Neural-network predictions for real and hypothetical materials (not first-principles results).

| formula | symmetry | case | method | remark | result |
|---|---|---|---|---|---|
| amorphous Pb54Ti46 oxide | - | - | ML-r²SCAN with HSE06's shift | a learned potential made the glass; this method failed a lab check | predicted E_Tauc 3.44 eV |
| VB2(10-11) (P6/mmm)/ZnO(10-10) (P63mc) Schottky contact | - | - | ML-r²SCAN+rVV10 with HSE06 band edges | this method failed a lab check | electron injection barrier 0.01 eV |
| amorphous Si45Se34Ta21 | - | - | ML-r²SCAN+rVV10 | a learned potential made the glass | dens. 5.68 g/cm³ |
| RaAs2O6 | P-31m, no. 162 | As self-interstitial, in the growth that favours it most | ML-r²SCAN with HSE06 band edges | further charges may be stable | E_form (EF at midgap) 3.46 eV |